Surrogate-model predictions

According to estimated r²SCAN+rVV10, TaN(10-11) (P-62m) on a Ti3B4(001) (Immm) substrate has a work of separation of 3.55 J/m².
According to estimated r²SCAN+rVV10, Pt2B(0001) (P63/mmc) on a NiSi3P4(102) (I-42m) substrate (remark: this method failed a lab check: work of separation) has a work of separation of 2.88 J/m².
According to estimated r²SCAN+rVV10, TbZn(110) (Pm-3m) on a Pt2Ge3(100) (Pnma) substrate has a work of separation of 3.01 J/m².
At the estimated r²SCAN+rVV10 level, Pnma Ir3Si4(100) on R-3m PdCoO2(0001) shows a work of separation of 5.04 J/m².
According to estimated r²SCAN+rVV10, P-3m1 SrMg2Sb2(0001) on Fm-3m SrCl2(111) has a work of separation of 0.67 J/m².
At the estimated r²SCAN+rVV10 level, Mg(0001) on ReB2(11−20) (remark: this method has passed no lab check, and failed one on pairs that react) shows a work of separation of 2.97 J/m².
At the estimated r²SCAN+rVV10 level, TiAl(001) (P4/mmm) on a NiSi(001) (Pnma) substrate shows a work of separation of 4.71 J/m².
According to estimated r²SCAN+rVV10, TiAl3(101) (I4/mmm) on a ZrSi(010) (Cmcm) substrate has a work of separation of 2.9 J/m².
According to estimated r²SCAN+rVV10, ZrS3(001) (P21/m) on a CuCl(110) (F-43m) substrate has a work of separation of 0.53 J/m².
At the estimated r²SCAN+rVV10 level, P4/mbm Nb3Si2(110) on P-3m1 PtS2(0001) (remark: this method failed a lab check: work of separation) shows a work of separation of 2.45 J/m².
At the estimated r²SCAN+rVV10 level, BaNb4O6(001) (P4/mmm) on a CdSe(100) (F-43m) substrate (remark: this method failed a lab check: work of separation) shows a work of separation of 1.15 J/m².
At the estimated r²SCAN+rVV10 level, P-3m1 Ag2F(10-10) on I4/mmm CaO2(001) (remark: this method failed a lab check: work of separation) shows a work of separation of 0.83 J/m².
According to estimated r²SCAN+rVV10, Sn(110) (I41/amd) on a Cu3Al(100) (Pmmn) substrate has a work of separation of 1.84 J/m².
According to estimated r²SCAN+rVV10, Pt2Ge3(100) (Pnma) on a Ti3AlC(100) (Pm-3m) substrate has a work of separation of 3.66 J/m².
At the estimated r²SCAN+rVV10 level, Im-3m Ra(100) on Fd-3m C(100) (remark: this method failed a lab check: work of separation) shows a work of separation of 2.06 J/m².
According to estimated r²SCAN+rVV10, Nb2AlC(0001) (P63/mmc) on a WS2(0001) (P63/mmc) substrate (remark: this method failed a lab check: work of separation) has a work of separation of 2.1 J/m².
According to estimated r²SCAN+rVV10, Cu2SnTe3(101) (Imm2) on a V2O5(001) (P21/m) substrate (remark: this method failed a lab check: work of separation) has a work of separation of 0.73 J/m².
According to estimated r²SCAN+rVV10, Y2BiO2(001) (I4/mmm) on an Ir2Si(010) (Pnma) substrate has a work of separation of 3.24 J/m².
At the estimated r²SCAN+rVV10 level, F-43m AlP(111)A on P-3m1 Tm2O2S(0001) shows a work of separation of 1.96 J/m².
At the estimated r²SCAN+rVV10 level, ThIr5(0001) (P6/mmm) on a Ba2PCl(0001) (R-3m) substrate (remark: this method failed a lab check: work of separation) shows a work of separation of 1.06 J/m².
At the estimated r²SCAN+rVV10 level, Pm-3m CsPbCl3(110) on Fd-3m Si(110) shows a work of separation of 0.72 J/m².
According to estimated r²SCAN+rVV10, Pa-3 PdAs2(100) on Fm-3m SrSe(100) (remark: this method failed a lab check: work of separation) has a work of separation of 0.6 J/m².
According to estimated r²SCAN+rVV10, Bi2Te2Se(0001) (R-3m) on a LaAlO3(110) (Pm-3m) substrate has a work of separation of 0.36 J/m².
According to estimated r²SCAN+rVV10, P63/mmc AgAlO2(10-10) on Fm-3m PbS(110) has a work of separation of 0.61 J/m².